Output of a DFT surrogate for possibly hypothetical materials

compound & symmetry & case & method & remark & result \\
\hline
monoclinic As2Se3 & #12 & arsenic antisite on the selenium site (AsSe) & ML-r2SCAN+rVV10 with HSE06 band edges & further charges may be stable & (0/-) acceptor level above the valence band 0.2 eV \\
Ca2SnO2Se2 & C2/m & (010) surface, from the bulk band edges & ML-r²SCAN & - & IP 5.3 eV \\
ML tin monoxide contacted by scandium(10-10) & - & - & ML-r2SCAN+rVV10 with HSE06 band edges & this method failed a lab check & n-type Schottky barrier 1.9 eV \\
Ca0.5Pb0.5GeO3/K0.5Na0.5Ta0.5Nb0.5O3 on Ca0.5Pb0.5SnO3(001) & - & - & an ML model of a dielectric-dependent hybrid with spin–orbit coupling & this method failed a lab check & VBO (Ca0.5Pb0.5GeO3 relative to K0.5Na0.5Ta0.5Nb0.5O3) 0.8 eV \\
Ac3Th6Al4V & Pmmm & - & ML-r²SCAN & - & room-temperature resistivity 128 μΩ-cm \\
hexagonal scandium tin germanide (Sc2SnGe) & #194 & - & ML-r²SCAN & - & compression modulus 76 GPa \\
hexagonal strontium titanium iridium oxide (Sr4TiIr2O12) & #186 & - & ML-HSE06 & - & estimated band gap 1.8 eV \\
monoclinic Ge(SO3)2 & #14 & interstitial barium (Ba_i), optimal growth conditions for forming the defect & ML-r2SCAN with HSE06 band edges & further charges may be stable & defect formation enthalpy with the Fermi energy at midgap 4.4 eV \\
cubic silver zirconium chloride (Ag2ZrCl6) & #225 & (111) slab & ML-r²SCAN & - & E_ads of NH3 (r2SCAN) -0.9 eV \\
rhombohedral potassium thallium aluminum chloride (KTlAl2Cl8) & #148 & - & ML-r2SCAN+rVV10 & - & m_e* 1.0 mₑ \\
tetragonal cobalt nitride (Co2N) & #123 & - & ML-r²SCAN & - & ΔE_f 0.2 eV atom⁻¹ \\
interface between Re3Mn and zirconia, with 2 interfacial O atoms per nm² & - & - & ML-r²SCAN & a learned potential made the glass; this method failed a lab check & effective work function of the metal on the dielectric 4.3 eV \\
Pmc21 AlGaN2(010) [wurtzite (10-10)] deposited on Fm-3m tin telluride (110) & - & - & ML-r2SCAN+rVV10 with HSE06 band edges & - & VBO (AlGaN2 relative to SnTe) -2.6 eV \\
In0.5625Al0.4375As0.875P0.125/AlAs on InAs(001) & - & - & ML-HSE06 with spin–orbit coupling & this method failed a lab check & VBO (In0.5625Al0.4375As0.875P0.125 relative to AlAs) 0.1 eV \\
P63/mmc Cr2AlC(0001) on Pnnm CuSe2(101) & - & - & ML-r2SCAN+rVV10 & this method failed a lab check & interface separation energy 3.8 J m⁻² \\
monoclinic calcium nickel tantalum oxide (Ca4NiTa10O30) & #5 & - & ML-r2SCAN+U & - & effective mass (holes) 6 mₑ \\
RhBSe3 & P6322 & - & ML-r2SCAN, quasi-harmonic to first order & - & average linear CTE at 300 K (r2SCAN) 8 ppm/K \\
amorphous Ti0.5Nb0.42Sc0.05Zr0.03Ox & - & - & ML-r2SCAN+rVV10 & a learned potential made the glass & formation energy E_f -3.1 eV atom⁻¹ \\
monoclinic UO2(O2)·4H2O & #15 & - & ML-r2SCAN+rVV10 & - & m_e* 35 mₑ \\
interface between Zn3Cu and zirconia & - & - & ML-r²SCAN & a learned potential made the glass & unrelaxed interfacial separation energy per unit area 0.9 J m⁻² \\
monoclinic BeIn2Ga2As4Se & #4 & sulfur dopant on an arsenic site (SAs) & ML-r2SCAN+rVV10 with HSE06 band edges & further charges may be stable & (+/0) donor level above the valence band 1.3 eV \\
bilayer ZnC4H2O4(H2O)2 & - & - & ML-r2SCAN+rVV10 & this method failed a lab check & separation work 0.62 J m⁻² \\
trigonal beryllium nickel cobalt fluoride (BeNiCoF6) & #163 & T = 300 K & ML-r2SCAN+U & - & k_L (no isotope scattering) 7 W m⁻¹ K⁻¹ \\
hexagonal titanium carbide (TiC) & #187 & carbon–titanium anti-site defect pair, charge: 0 & ML-r²SCAN & - & defect formation energy E_form of a closely spaced antisite pair 12.6 eV \\
triclinic KPr(SO4)2 & #2 & - & ML-HSE06 & 4f levels left out & estimated band gap 7.6 eV \\
amorphous aluminum silicon boron oxynitride (Al0.37Si0.33B0.3O0.976N0.459) & - & - & ML-r2SCAN with HSE06's shift & a learned potential made the glass; this method failed a lab check & estimated Tauc bandgap E_g 5.4 eV \\
Immm cesium peroxide (011) deposited on F-43m SiGe(110) & - & - & ML-r2SCAN+rVV10 with HSE06 band edges & - & VBO (CsO relative to SiGe) -0.5 eV \\
tetragonal manganese vanadium palladium oxide (Mn4V4Pd2O15) & #135 & - & ML-r²SCAN & - & estimated band gap 0.4 eV \\
interface between crystalline WZn and zirconia & - & - & ML-r²SCAN & a learned potential made the glass & unrelaxed interfacial separation energy per unit area 2.5 J m⁻² \\
monoclinic barium platinum phosphide (Ba2PtP2) & #12 & - & ML-r2SCAN+rVV10 & - & modulus of elasticity in shear 32 GPa \\
SrAs6S16 & P-1 & - & ML-r2SCAN+U & - & compression modulus 13 GPa \\
orthorhombic intermetallic Ta3W (100) surface & #51 & - & ML-r²SCAN & - & work function Φ 4.8 eV \\